Estimated by a model fitted to DFT

Task: estimate the ML-estimated r2SCAN+rVV10 result for Os (0001)/Li-terminated LiAlO₂ (101) (remark: this method failed a lab check: a work of adhesion's change between two substrates).
Answer: work of separation 0.89 J/m²